Estimated by a model fitted to DFT

[ML-r²SCAN+rVV10] Pm3̄m NbO(100)/Cmcm FeAl₆(100) junction: work of separation = 2.93 J m⁻²
[ML-r²SCAN+rVV10] P6/mmm SrPd5(11-21) on P63/m Nb3S4(10-10): work of separation = 2.02 J m⁻²
[ML-r²SCAN+rVV10] Pm3̄m ThTe(110)/P3̄m1 CaCd₂P₂(0001) junction (remark: this method failed a lab check: work of separation): work of separation = 1.25 J m⁻²
[ML-r²SCAN+rVV10] Fm3̄m Ni(100)/R3̄m Bi(011̄2) junction: work of separation = 2.38 J m⁻²
[ML-r²SCAN+rVV10] Pm3̄n Nb₃Au(111)/P4/nmm CuMnAs(100) junction: work of separation = 3.25 J m⁻²
[ML-r²SCAN+rVV10] I4₁/amd ZrSiO₄(110)/I4/mcm SrS₂(001) junction: work of separation = 0.88 J m⁻²
[ML-r²SCAN+rVV10] Ir(111)–Sr-terminated cubic perovskite-type SrVO₃(001) interface (remark: this method has passed no lab check, and failed one on pairs that react): work of separation = 1.5 J m⁻²
[ML-r²SCAN+rVV10] Au(001)–fluorite-type CeO₂(111) interface (remark: this method failed a lab check: a work of adhesion's change between two substrates): work of separation = 0.82 J m⁻²
[ML-r²SCAN+rVV10] P4/mmm CoPt(101)/Imm2 Cu₂GeTe₃(101) junction: work of separation = 1.86 J m⁻²
[ML-r²SCAN+rVV10] P4₂/m PdS(001)/P3̄m1 CaMg₂N₂(0001) junction: work of separation = 1.45 J m⁻²
[ML-r²SCAN+rVV10] Fd-3m ScNi2(111) on Pm-3m CoGa(111): work of separation = 3.96 J m⁻²
[ML-r²SCAN+rVV10] P6₃/mmc TaS₂(0001)/Fm3̄m PbTe(111) junction (remark: this method failed a lab check: work of separation): work of separation = 0.51 J m⁻²
[ML-r²SCAN+rVV10] Im-3m W(110) on Fdd2 Au2O3(110) (remark: this method failed a lab check: work of separation): work of separation = 5.94 J m⁻²
[ML-r²SCAN+rVV10] C2/c Ba₂ZnO₃(001)/Cmcm Sr₃Sn₂O₇(100) junction: work of separation = 0.82 J m⁻²
[ML-r²SCAN+rVV10] Fm3̄m Pt(111)/Pm3̄n Mo₃Si(110) junction: work of separation = 5.07 J m⁻²
[ML-r²SCAN+rVV10] Pnma LaYO₃(001)/R3̄m Tl₂O(0001) junction: work of separation = 0.55 J m⁻²
[ML-r²SCAN+rVV10] R3̄m LiPb(112̄0)/Pm3̄m FeRh(110) junction: work of separation = 2.08 J m⁻²
[ML-r²SCAN+rVV10] P3̄m1 PtSe₂(0001)/I4/mcm CoSn₂(100) junction: work of separation = 0.62 J m⁻²
[ML-r²SCAN+rVV10] Fm3̄m PtIn₂(111)/Fm3̄m TiC(100) junction: work of separation = 1.32 J m⁻²
[ML-r²SCAN+rVV10] Fm3̄m LiBr(100)/P6₃mc ZnO(112̄0) junction: work of separation = 1.25 J m⁻²
[ML-r²SCAN+rVV10] Pm-3m YPt3(110) on R-3m KNdS2(10-14) (remark: this method failed a lab check: work of separation): work of separation = 1.79 J m⁻²
[ML-r²SCAN+rVV10] Pnma IrSi(011)/Pbam Y₄C₅(110) junction: work of separation = 2.37 J m⁻²
[ML-r²SCAN+rVV10] Fd3̄m LuIr₂(110)/Fddd Sc₂S₃(001) junction (remark: this method failed a lab check: work of separation): work of separation = 2.03 J m⁻²
[ML-r²SCAN+rVV10] Fm3̄m Al(111)/I4/mmm NbGa₃(112) junction: work of separation = 2.4 J m⁻²
[ML-r²SCAN+rVV10] Sr(111)–MnP-type PtSi(111) interface (remark: this method has passed no lab check, and failed one on pairs that react): work of separation = 2.26 J m⁻²
[ML-r²SCAN+rVV10] Fd3̄m LaRh₂(111)/Pm3̄m PdCu₃(111) junction: work of separation = 2.91 J m⁻²
[ML-r²SCAN+rVV10] P6₃/mmc Nb₂GaC(0001)/R3̄ CaSnO₃(101̄4) junction (remark: this method failed a lab check: work of separation): work of separation = 2.61 J m⁻²
[ML-r²SCAN+rVV10] Fm-3m ScB12(111) on P63/mmc Tm(10-10): work of separation = 4.79 J m⁻²
[ML-r²SCAN+rVV10] I4/mmm Y₂BiO₂(001)/P2₁/c Pd₇Se₂(001) junction: work of separation = 3.22 J m⁻²
[ML-r²SCAN+rVV10] P6₃mc MoN(101̄0)/F4̄3m AlAs(100) junction (remark: this method failed a lab check: work of separation): work of separation = 2.23 J m⁻²
[ML-r²SCAN+rVV10] P6/mmm MgB₂(101̄1)/R3̄m SrNiF₆(112̄0) junction (remark: this method failed a lab check: work of separation): work of separation = 5.19 J m⁻²
[ML-r²SCAN+rVV10] Fd3̄m Bi₂Ir₂O₇(100)/Pnma NiSi(001) junction: work of separation = 3.26 J m⁻²